Surrogate-model predictions

formula; functional; remark; ideal work of separation [J/m²]
Tc (10-10) covered by HfRu (100); ML-estimated r2SCAN+rVV10; -; 4.9
Sr(001) on SrSnO3(001) (orthorhombic perovskite structure); ML-estimated r2SCAN+rVV10; this method failed a lab check: a work of adhesion's change between two substrates; 2.4
YPt2 (110) covered by K (100); ML-estimated r2SCAN+rVV10; -; 0.9
As2Te3 (001) covered by WSi2 (110); ML-estimated r2SCAN+rVV10; this method failed a lab check: work of separation; 1.4